Estimates, from a fitted model

For each compound: ML-estimated formation enthalpy [eV/atom]; ML-estimated θ_D [K]; ML-estimated melting point [kelvin]
P1 Tm1 | -1.74 345 2935
RbMg2Br5 | -1.86 158 788
Li2ZnNi2Ge2 | -0.41 349 1102
Au1 Si2 | -0.03 321 1078
Fe14 O24 S1 | -1.71 545 1606
Li2TiS3 | -1.52 389 1187
Mo9 S26 | -0.64 282 1026
Br9 Ga2 La1 | -1.47 134 590
Hf6 Na2 O13 | -3.57 434 2397
Ca1 Cu1 | -0.10 238 847
As0.96P0.04 | 0.01 246 795
AsF3 | -2.19 186 299
Dy$_{1.91}$Zn$_{0.09}$O$_3$ | -3.82 391 2459
Zr$_{0.9}$Ta$_{0.1}$C$_{0.96}$ | -1.05 678 3535
Rb4MnCuI4Cl6 | -1.43 137 673
SrSO3 | -2.45 355 1249
Na2 O13 Si6 | -3.03 593 1430
ZnFe5Sb3O16 | -1.69 550 1555
Ce1 Na8 Se6 | -1.41 245 1195
As3 Sr1 | -0.63 233 1198
Rb3Tb2Cl9 | -2.51 176 1017
Ag1 Nb2 (Fmmm) | 0.10 293 1682
Bi1 Cd1 | 0.01 119 454
BaGaO3 | -2.51 334 1687